Estimates, from a fitted model

ML-estimated band-gap energy [electronvolts]
Sr₀.₉Ca₀.₁V₂Ni₂O₈, 2.09
Cu₃Sb₀.₂₈Sn₀.₇₂S₄, 0.98
Co₁.₅Pt₁.₅P₂S₈ (P2₁/c, #14), 1.69
SrHf₀.₈Ge₀.₂O₃, 5.62
Cs2SnI0.92Al0.08Br5, 1.99
Al₂Ba₃P₄, 1.78
Rb0.96Na0.04CeSiS4, 2.87
NaAsSe₁.₇Hf₀.₃, 1.47
InLiMg₂S₄, 3.89
FeGe4P4, 0.94
Bi₂ILuS₄, 1.31
GaKSe₄Sn, 2.13
Gd₄O₄Se₄Zr, 1.26
AlO₆SbSr₂, 4.39
CsTc3Sb2H5O14, 2.61
O₇PRbS₂, 6.19
AgLi₄NbO₅, 3.31
GdAgO2, 3.64
Cs2AgBi0.6Sb0.4Br6, 2.15
MgO₄SeZn₄, 2.89
Sn₀.₈Ca₀.₂Se, 0.76
MgS₀.₇O₀.₃, 5.04
KSe₂Sm, 2.95
In₂SiTe, 0.98
MnF1.1O0.9, 2.41
Ba3Yb3.4Tb0.6O9 (R3), 4.10
SrAl₁₂O₁₉ (strontium dodecaaluminate), 7.58
Cu₄K₅MnO₁₆S₂, 1.66
KTaS3 (Pnma), 1.20
Cu₀.₉Li₀.₁CSNI₀.₀₁ (R3m, #160), 3.65
Al₀.₀₉La₀.₉₁As, 0.49
AgHgOBr (Pmma), 2.27